Surrogate-model predictions

* Nb₅N₆(101̄0)/NbC(100): ML-estimated r2SCAN+rVV10 work per unit area to separate the interface into two free surfaces 2.51 J m⁻²
* Nb₄AlC₃(0001)/Ir₂Si(001): ML-estimated r2SCAN+rVV10 work per unit area to separate the interface into two free surfaces 5 J m⁻²